Formula & Space group & Theory & Result \\
\hline
Ga2Al4Sc3La3O18 & P4212 & ML-DFT-r2SCAN & ε∞ 4.00 \\
MnNiMgF6 & P-31c & ML-DFT-HSE06 & ε∞ 2.23 \\
Sn2Te3 & Pnma & ML-DFT-r2SCAN & electronic part of the relative permittivity at the r²SCAN level 17.2 \\
Y5ScN6 & Pbam & ML-DFT-r2SCAN & ε∞ 9.2 \\
Bi2Hg2Ca2O7 & Cm & ML-DFT-HSE06 & ε∞ 4.64 \\
Al4Ba3K6P8 & R-3c & ML-DFT-HSE06 & ε∞ 5.70 \\
Ti3Mn3NiAg2O14 & P312 & ML-r2SCAN+U and HSE06 & ε∞ 5.59 \\
ThCs2Br6 & P-3m1 & ML-r2SCAN and r2SCAN+rVV10 & ε∞ 3.16 \\
NaSrBrCl4 & Pnma & ML-HSEsol & ε∞ 2.97 \\
Mo2PtCl4O5F2 & P-1 & ML-DFT-HSE06 & ε∞ 3.90 \\
proustite (silver thioarsenite) & - & ML-DFT-r2SCAN & ε∞ 7.61 \\
SbOF3 & P42/mnm & ML-r2SCAN+rVV10 and HSE06 & ε∞ 2.45 \\
LiBiW2O8 & C2/c & ML-DFT-HSE06 & ε∞ 4.73 \\
RbK3N4O12 & R32 & ML-DFT-r2SCAN & ε∞ 2.15 \\
HgNaKTe & F-43m & ML-r2SCAN and r2SCAN+rVV10 & ε∞ 7.67 \\
PtPb2Cl6 & P21/c & ML-DFT-HSE06 & ε∞ 4.55 \\